ML-DFT (r2SCAN) predicts that Pd8CoAl2 in Immm has a bulk modulus B of 171 GPa.